monoclinic ScYSe3 (C2/m, #12), Mg atom occupying a Sc lattice site (Mg_Sc) by ML-r²SCAN+rVV10 with HSE06 band edges (remark: further charges may be stable) => (0/1-) CTL above the VBM 0.00 eV
Ca3Ga8Cu3Ir6Pd (P4/mmm) by ML-DFT-r2SCAN => intrinsic resistivity at 300 K 31.4 μΩ-cm
orthorhombic magnesium selenate (Cmce, #64) by ML-DFT-r2SCAN => high-frequency dielectric constant ε_∞ 2.86
KVO3 (R3m) by ML-DFT-HSE06 => predicted energy gap 3.68 eV
AuGa2 on diamond(001) by ML-DFT-r2SCAN => specific interfacial energy 4.03 J/m2
trigonal FeGeSbO6 (P-31c, #163), neutral O monovacancy (V_O), O-rich chemical potentials by ML-DFT-PBEsol => E_form 3.60 eV
tetragonal GeAg4 (I41/a, #88), neutral Ag monovacancy (V_Ag), Ag-rich chemical potentials by ML-DFT-r2SCAN => E_form 0.48 eV
monoclinic AcLaN2 (Cm, #8) by ML-r²SCAN+rVV10 => effective hole mass 0.78 m_e